A fitted model's guesses:

| crystal | method | remark | result |
|---|---|---|---|
| amorphous Co53B29P18 | ML-r²SCAN | a learned potential made the glass; the modulus is about 15% above a fully relaxed glass's | elastic modulus 195 GPa |
| film of Os(0001) on BiOCl(001) | ML-r2SCAN+rVV10 | this method failed a lab check | work of separation (WoS) 0.52 J/m^2 |